This document contains no calculations or measurements, only machine-learned estimates of what each named method would give. Some random noise has been added.

We report the ML-r2SCAN bulk-to-interface segregation energy for an extra Pd atom between lattice sites sitting between the Sb film and the Ge(001) surface (remark: an idealized interface) as -1.2 eV.
Going by ML-r2SCAN, the interface segregation energy for Al at a site normally held by Si at the interface of Si(001) with an overlayer of Cu (remark: an idealized interface) should be -1.10 eV.
ML-r2SCAN | an extra Sc atom between lattice sites at the interface that Si(111) forms with NbB (relaxed from COD 1511254) (remark: an idealized interface) | segregation energy (negative when the best interface site is more stable than a site inside the semiconductor) | about -2.44 eV
Question: For the Hf4CuSi4/Si(001) heterointerface hosting one Cr atom in an interstitial position (remark: an idealized interface), what is the dopant segregation energy (best interface site relative to the semiconductor interior, negative if the interface is preferred) in ML-r2SCAN? Answer: -2.0 eV.
The ML-r2SCAN value of the segregation energy (dopant energy at the best interface site minus that inside the semiconductor) for Bi occupying one Ge site at the buried interface of Ti5Ge3 (Mn5Si3 type)-covered Ge(001) (remark: an idealized interface) is -1.5 eV.
If ML-r2SCAN is used for an extra Zn atom between lattice sites at the interface of GdSi on SiGe(110) (remark: an idealized interface), the resulting dopant segregation energy (best interface site relative to the semiconductor interior, negative if the interface is preferred) is -2.7 eV.
[ML-r2SCAN] The segregation energy (energy change on moving the dopant from inside the semiconductor to its most stable interface site) for N substituting for Si located at the SiGe(001)/Ta2Si boundary (remark: an idealized interface) is -3.2 eV.
Checked the ML-r2SCAN segregation energy (energy change on moving the dopant from inside the semiconductor to its most stable interface site) for the O_i defect placed at the PdCoO2-on-Si(111) interface (remark: an idealized interface) and got -2.5 eV.
Entry for the Zn-on-Si substitution at the junction of Nb5Si3 and SiGe(001) (remark: an idealized interface): ML-r2SCAN segregation energy per atom (most stable interface position minus a position inside the semiconductor) = about -1.1 eV.
The ML-r2SCAN functional places the interfacial segregation energy for a single Co interstitial where Sc2Pt (relaxed from COD 2106085) meets Si(001) (remark: an idealized interface) at -2.24 eV.
In the case of the Cr_i defect at the buried interface of Al (fcc)-covered Si(111) (remark: an idealized interface), the interfacial segregation energy from ML-r2SCAN is -2.2 eV.
With exchange and correlation described by ML-r2SCAN, the interfacial dopant segregation energy for Ga at a site normally held by Si where CaBi2 meets Si(001) (remark: an idealized interface) is -1.5 eV.
Next is the ZrGe2 (C49)/Si(001) interface with the S_Si substitutional defect (remark: an idealized interface), where ML-r2SCAN puts the dopant segregation energy (positive if the dopant prefers the semiconductor interior to every interface site) at about -2.0 eV.
We report the ML-r2SCAN segregation energy per atom (most stable interface position minus a position inside the semiconductor) for an interface between Gd3Si5 (AlB2 type with ordered vacancies) and Si(110) containing a single Co interstitial (remark: an idealized interface) as about -2.9 eV.
In ML-r2SCAN, the segregation energy (minimum dopant energy over interface sites minus its energy within the semiconductor) associated with S occupying one Si site at the boundary between SiGe(001) and a film of amorphous Dy0.9Si0.1O1.55 (remark: an idealized interface; a learned potential made the glass) is -1.2 eV.
The interface segregation energy (referenced to the dopant inside the semiconductor, negative if the best interface site attracts it) obtained with ML-r2SCAN for an extra Sc atom between lattice sites in the interfacial region of Lu3Si5/Si(111) (remark: an idealized interface) is -0.42 eV.
